Rough figures, taken from calculations and perturbed at random

Compound	Symmetry	System	Functional	Remark	Result
HfO$_2$	Pca2$_1$	carbon-magnesium pair (CO–MgHf)	approximate HSE	-	E$_{bind}$ (isolated defects minus complex) for C$_{O}$′′ + Mg$_{Hf}$′′ -> (C$_{O}$–Mg$_{Hf}$)′′′′ -1.65 eV
alpha-Al2O3	R-3c	Hf on Al's site next to interstitial H	approximate HSE	-	E$_{bind}$ (isolated defects minus complex) for Hf$_{Al}^{•}$ + H$_{i}$′ -> (Hf$_{Al}$–H$_{i}$)$^{×}$ 2.24 eV
HfZrO$_4$	Pc	gallium-magnesium pair (GaHf–MgHf), modeled as an ordered alloy	approximate HSE	the host may rearrange around Ga_Hf–Mg_Hf(+2); the host may rearrange around Ga_Hf(+1); the host may rearrange around Mg_Hf(+1); a lower state of Mg_Hf(+1) may be missing	E$_{bind}$ (isolated defects minus complex) for Ga$_{Hf}^{•}$ + Mg$_{Hf}^{•}$ -> (Ga$_{Hf}$–Mg$_{Hf}$)$^{••}$ 1.05 eV
m-ZrO$_2$	-	magnesium-yttrium pair (MgZr–YZr)	approximate HSE	-	E$_{bind}$ (isolated defects minus complex) for Mg$_{Zr}$′′ + Y$_{Zr}$′ -> (Mg$_{Zr}$–Y$_{Zr}$)′′′ -0.15 eV
beta-Si3N4	P63/m	O on N's site next to a vacancy of Si	approximate HSE	O_N–v_Si can rearrange into a lower defect; v_Si(-4) may not be converged; v_Si can rearrange into a lower defect	E$_{bind}$ (isolated defects minus complex) for O$_{N}^{•}$ + V$_{Si}$′′′′ -> (O$_{N}$–V$_{Si}$)′′′ 4.58 eV
GaN	-	oxygen-hydrogen pair (O$_{N}$–H$_{i}$)	approximate HSE	-	E$_{bind}$ (isolated defects minus complex) for neutral defects 1.37 eV
diamond cubic Si	Fd-3m	Al on Si's site next to Bi on Si's site	approximate HSE	-	E$_{bind}$ (isolated defects minus complex) for Fermi energy at mid-gap 0.88 eV
AlN	-	hafnium-vacancy pair (HfAl–VN)	approximate HSE	-	E$_{bind}$ (isolated defects minus complex) for Hf$_{Al}^{•}$ + V$_{N}$′ -> (Hf$_{Al}$–V$_{N}$)$^{×}$ 2.61 eV